crystal; space group; theory; ħω_p [eV]
PbBi₂Nd₄O₃; No. 139; ML-r2SCAN+rVV10; 3.0
Sr2Pd6BP; R-3m; ML-r²SCAN; 2.6